Crystal, Symmetry, System, Method, Remark, Result
InBiAs2O8, C2/m, -, "ML-r2SCAN+rVV10, without spin-orbit coupling, over all directions", -, mean electron mass 0.59 m_e
P42/mnm GeO2(100) on Pmc21 AlGaN2(010) [wurtzite (10-10)], -, -, ML-r2SCAN+rVV10, this method failed a lab check, work of separation 1.01 J/m²
1L SnSe2 contacted by Bi (0001), -, -, ML-r2SCAN+rVV10, -, unrelaxed work of separation 0.37 J/m²
YTa2Fe2, I4/mmm, "Fe migration by the interstitial mechanism, path: the easiest", ML-r2SCAN on a learned potential's paths, -, migration barrier 0.74 eV
In0.6875Al0.3125Sb/In0.5625Al0.375Ga0.0625Sb on AlSb(110), -, -, ML-HSE06 with spin–orbit coupling, this method failed a lab check, hole barrier from the first layer into the second 0.07 eV
a-Si11Te89, -, -, an ML model of a learned potential, -, density 5.35 g/cm³
CaCd4O5, "P4bm, #100", -, ML-r²SCAN, -, mean lattice thermal conductivity with one isotope of each element at 300 K by the Boltzmann equation in r2SCAN 7.8 W/(m K)
Ca3GaN3, "P2_1/c, #14", "Ag incorporated on the Ca sublattice, at the defect's most favorable μ limit", ML-r2SCAN with HSE06 band edges, further charges may be stable, formation energy with Fermi level in mid gap 1.85 eV
Y2NbC2, "P2_1/m, #11", -, ML-r²SCAN, -, plasma frequency 2.36 eV
Mn3Ni4Ca8, "Pm-3m, #221", -, ML-r²SCAN, -, shear modulus 22.1 GPa
YIr3Cu2, P6/mmm, -, ML-r²SCAN, -, energy of formation -0.35 eV/atom
CaGaAlGe, "P-3m1, #164", -, ML-PBEsol, -, phonon-limited resistivity at 300 K 53 μΩ cm
ZnGe2O5, "I4/mcm, #140", -, ML-r²SCAN, -, bulk modulus 153 GPa
LaAu2Sb, "Pmmn, #59", -, ML-r²SCAN, -, plasma frequency 3.48 eV
NdHg (100) contact on Ca2GeO4 (100), -, -, ML-r2SCAN+rVV10 with HSE06 band edges, this method failed a lab check; 4f levels left out, electron barrier 0.19 eV
a-Ta0.81Ti0.19O1.809N0.397, -, -, ML-r2SCAN with HSE06's shift, a learned potential made the glass; this method failed a lab check, estimated Tauc gap 3.67 eV
Hf2TiN3(10-12), "P-3m1, #164", -, ML-r²SCAN, -, surface energy 1.56 J/m2
In3TaO7, "C222_1, #20", Co incorporated on the Ta sublattice, ML-DD-RSH-CAM, further charges may be stable, transition level above valence band (+1/0) 0.89 eV
Y2InSi2, "P4/mbm, #127", -, ML-r²SCAN, -, bulk modulus 80 GPa
C15H10Br2I2O2, "P-1, #2", -, ML-r2SCAN+rVV10, -, energy of formation -0.04 eV/atom
Al2Si9C9O4, "P3m1, #156", -, ML-r2SCAN+rVV10, -, hole mass 1.04 m_e
Si0.46875Ge0.53125/Si0.125Ge0.875 on Si(001), -, -, ML-HSE06 with spin–orbit coupling, this method failed a lab check, hole barrier from the first layer into the second -0.37 eV
monolayer ZrS3 on AuIn2(111), -, -, ML-r2SCAN+rVV10, -, unrelaxed work of separation 0.45 J/m²
Sc3Cu4Au(113), "P4/mmm, #123", -, ML-r²SCAN, -, work function 3.59 eV